amorphous SiO2/HfO2 with an oxide layer of 75% Fr and 25% Yb; ML-DFT-r2SCAN (remark: a learned potential made the glass; this method failed a lab check; the HfO2 is largely crystalline); threshold voltage shift: -1.614 V
LiMgN [Pnma]; ML-DFT-r2SCAN; estimated bandgap energy: 2.91 eV
a-Al2O3/CuRe interface; ML-DFT-r2SCAN (remark: a learned potential made the glass; this method failed a lab check); effective metal work function: 4.09 eV
HfCr6Si6 [Amm2]; ML-DFT-r2SCAN; estimated bandgap energy: 0.00 eV
film of MgO2H2(0001) on MnF2(100); ML-r2SCAN+rVV10 with HSE06 band edges; ΔE_v (MgO2H2 relative to MnF2): 1.46 eV
Hf2Ta3B6 [Cmmm]; ML-DFT-r2SCAN; compression modulus: 266 GPa
LaGaO3/NaNbO3 on a (001) NdGaO3 substrate; an ML model of a dielectric-dependent hybrid+SOC (remark: this method failed a lab check); ΔE_v (LaGaO3 relative to NaNbO3): 0.04 eV
Pb0.5Ba0.5HfO3/KNbO3 on a (001) BaSnO3 substrate; an ML model of a dielectric-dependent hybrid+SOC (remark: this method failed a lab check); ΔE_v (Ba0.5Pb0.5HfO3 relative to KNbO3): 0.20 eV
TbMgB5O10 [P21/c]; ML-DFT-HSE06 (remark: 4f levels left out); estimated bandgap energy: 7.83 eV
SrTeO4 [Pbcn]; ML-DFT-r2SCAN; low-frequency dielectric constant: 8.9
SrBiLiS3 [P21/m]; ML-r2SCAN and r2SCAN+rVV10; ε_∞: 6.42
FePt on ZnO(000-1); ML-r2SCAN with HSE06 band edges (remark: this method failed a lab check); n-type Schottky barrier: 0.15 eV
CaWO3F2 [C2/m]; ML-r2SCANh; ε_∞: 2.65
glassy Si–Sb–S (7 at.% Si, 3 at.% Sb and 90 at.% S); ML-r2SCAN+D3 (remark: a learned potential made the glass); estimated band gap (tail states excluded): 2.38 eV
Ga0.875In0.125As/In0.25Al0.625Ga0.125P on a (001) AlAs0.375P0.625 substrate; ML-HSE06+SOC (remark: this method failed a lab check); ΔE_v (In0.125Ga0.875As relative to In0.25Al0.625Ga0.125P): 1.01 eV
CdBe3Te4 [P-43m]; ML-DFT-HSE06; ε_∞: 6.95